# A fitted model's guesses (not first-principles results)

compound, functional, remark, work of separation per unit area [J m-2]
Fdd2 palladium tetrafluoride (010) on a Pnma dicobalt silicide (100) substrate, ML-r2SCAN+rVV10, this method failed a lab check, 4.2
P4/mcc NbTe4(110) on I-42d CuAlSe2(110), ML-r2SCAN+rVV10, this method failed a lab check, 0.3
P6/mmm iron monostannide (0001) on a Pmmn TaNi₃(010) substrate, ML-r2SCAN+rVV10, this method failed a lab check, 4.3
"Fm-3m aluminum(100) on a Fd-3m YRh₂(110) substrate, coincidence cell 2", ML-r2SCAN+rVV10, this method failed a lab check, 4.2
Pbcn ditungsten carbide (010) on an I4/m digallium pentatelluride (101) substrate, ML-r2SCAN+rVV10, this method failed a lab check, 2.6
Pm-3m cobalt aluminide (110) on a R-3m Bi₃Se₄(0001) substrate, ML-r2SCAN+rVV10, this method failed a lab check, 1.7
Fm-3m Co₂MnSi(110) on a C2/c niobium pentoxide (001) substrate, ML-r2SCAN+rVV10, this method failed a lab check, 1.3
"R-3m RbNdS2(0001) on I4/mmm NbPd3(101), fit 2", ML-r2SCAN+rVV10, this method failed a lab check, 0.5
Fm-3m lanthanum nitride (100) on a Fm-3m potassium fluoride (100) substrate, ML-r2SCAN+rVV10, this method failed a lab check, 0.4
I4/mmm titanium trialuminide (101) on a P-3m1 CaZn₂P₂(0001) substrate, ML-r2SCAN+rVV10, this method failed a lab check, 1.9
"Fm-3m cobalt disilicide (111) on a R-3c aluminum fluoride (10-14) substrate, coincidence cell 2", ML-r2SCAN+rVV10, this method failed a lab check, 0.6
Pm-3n trivanadium silicide (110) on a P-4m2 InGaAs₂(112) [zincblende (110)] substrate, ML-r2SCAN+rVV10, this method failed a lab check, 3.3
"I4/mmm terbium oxytelluride (103) on a Cmc2₁ tungsten diphosphide (111) substrate, coincidence cell 4", ML-r2SCAN+rVV10, this method failed a lab check, 1.3
Fm-3m aluminum(100) on a P4/nmm SrTiN₂(001) substrate, ML-r2SCAN+rVV10, this method failed a lab check, 1.0
P-3m1 TiS2(0001) on P42/mbc SeO2(100), ML-r2SCAN+rVV10, this method failed a lab check, 0.2
Fd-3m magnesium aluminate (111) on a R-3m strontium nitride iodide (10-14) substrate, ML-r2SCAN+rVV10, this method failed a lab check, 1.8
Pm-3m BaNbO₃(100) on a Pbam calcium orthostannate (010) substrate, ML-r2SCAN+rVV10, this method failed a lab check, 2.4
P-6m2 tungsten carbide (10-10) on an Ia-3 holmium oxide (110) substrate, ML-r2SCAN+rVV10, this method failed a lab check, 1.4
"Cmcm vanadium monoboride (010) on a Pm-3m ruthenium aluminide (110) substrate, coincidence cell 2", ML-r2SCAN+rVV10, this method failed a lab check, 5.1
Pbcn aluminum tantalate (010) on a P6₃/mmc boron nitride (0001) substrate, ML-r2SCAN+rVV10, this method failed a lab check, 0.4
P-3m1 SnS2(0001) on Cc Ga2S3(010), ML-r2SCAN+rVV10, this method failed a lab check, 0.2
Fm-3m yttrium monoselenide (100) on an I4/mcm diiron boride (001) substrate, ML-r2SCAN+rVV10, this method failed a lab check, 2.3
C2/c tantalum pentoxide (100) on an I4/mcm Cr₅B₃(112) substrate, ML-r2SCAN+rVV10, this method failed a lab check, 2.7
P6₃/mmc holmium(10-11) on a Pa-3 ruthenium disulfide (100) substrate, ML-r2SCAN+rVV10, this method failed a lab check, 3.5
"Pnma IrGe(001) on an I4/mmm tin(IV) fluoride (001) substrate, coincidence cell 2", ML-r2SCAN+rVV10, this method failed a lab check, 0.5
"P4/mbm yttrium tetraboride (100) on a R-3m strontium cyanamide (01-12) substrate, coincidence cell 2", ML-r2SCAN+rVV10, this method failed a lab check, 1.3
"Pnma TlAgTe(001) on a Fm-3m yttrium dihydride (111) substrate, coincidence cell 2", ML-r2SCAN+rVV10, this method failed a lab check, 1.1
P2₁/m titanium trisulfide (001) on a P6₃/mmc silver cobalt oxide (0001) substrate, ML-r2SCAN+rVV10, this method failed a lab check, 1.2
P4/mbm Nb3B2(111) on P312 SrGeTeO6(0001), ML-r2SCAN+rVV10, this method failed a lab check, 1.9
Pm-3n niobium-germanium(110) on an I-42d silver indium sulfide (110) substrate, ML-r2SCAN+rVV10, this method failed a lab check, 3.2
Pnma molybdenum trioxide (100) on a P-3m1 Ba₅Ta₄O₁₅(0001) substrate, ML-r2SCAN+rVV10, this method failed a lab check, 0.4
"Fm-3m platinum(110) on a P6₃/mmc potassium antimonide (0001) substrate, coincidence cell 4", ML-r2SCAN+rVV10, this method failed a lab check, 1.9